compound	theory	remark	electron barrier from the first layer into the second [eV]
junction between Hg0.6875Cd0.0625Mg0.25S0.6875Te0.3125 and MgSe0.4375Te0.5625 (substrate: ZnTe(001))	ML-HSE06 with spin–orbit coupling	this method failed a lab check	1.7
junction between In0.25Al0.1875Ga0.5625N and Al0.875Ga0.125N (substrate: AlN(10−10))	ML-HSE06 with spin–orbit coupling	this method failed a lab check	1.5
junction between In0.1875Ga0.8125As and GaAs0.875Sb0.125 (substrate: Al0.9375Ga0.0625As(001))	ML-HSE06 with spin–orbit coupling	this method failed a lab check	0.2
junction between Al0.375Ga0.625As and Al0.6875Ga0.3125As (substrate: GaAs(110))	ML-HSE06 with spin–orbit coupling	this method failed a lab check	0.0
InP/In0.125Al0.875As0.375Sb0.625 on In0.25Al0.75As(001)	ML-HSE06 with spin–orbit coupling	this method failed a lab check	0.5
junction between MgS0.9375Se0.0625 and Al0.25Ga0.75As0.4375P0.5625 (substrate: GaAs(001))	ML-HSE06 with spin–orbit coupling	this method failed a lab check	-0.2
junction between GaAs and In0.375Al0.25Ga0.375As0.5625P0.4375 (substrate: InP(001))	ML-HSE06 with spin–orbit coupling	this method failed a lab check	0.3
AlAs0.1875P0.8125/Al0.8125Ga0.1875As on GaAs(001)	ML-HSE06 with spin–orbit coupling	this method failed a lab check	0.5
Hg0.1875Zn0.625Cd0.1875S0.4375Se0.5625/In0.5Ga0.5As0.8125P0.1875 on InP(001)	ML-HSE06 with spin–orbit coupling	this method failed a lab check	-0.1
junction between In0.25Ga0.75Sb and AlAs0.5Sb0.5 (substrate: InAs(001))	ML-HSE06 with spin–orbit coupling	this method failed a lab check	0.2
junction between Al0.9375Ga0.0625As0.375Sb0.625 and AlAs0.0625Sb0.9375 (substrate: InAs(001))	ML-HSE06 with spin–orbit coupling	this method failed a lab check	0.2
Si0.6875Ge0.3125/Si0.25Ge0.75 on Si0.59Ge0.41(001)	ML-HSE06 with spin–orbit coupling	this method failed a lab check	0.3
junction between Si0.84375Ge0.125Sn0.03125 and Zn0.8125Mg0.1875S0.875Te0.125 (substrate: Si0.5Ge0.5(001))	ML-HSE06 with spin–orbit coupling	this method failed a lab check	0.4
junction between Al0.875Ga0.125Sb and InP (substrate: InP(001))	ML-HSE06 with spin–orbit coupling	this method failed a lab check	-0.6
junction between AlP0.375Sb0.625 and Si0.9375Ge0.0625 (substrate: AlAs0.8125Sb0.1875(110))	ML-HSE06 with spin–orbit coupling	this method failed a lab check	-0.3
junction between GaAs0.8125P0.1875 and In0.5625Al0.4375As (substrate: GaP(110))	ML-HSE06 with spin–orbit coupling	this method failed a lab check	-0.5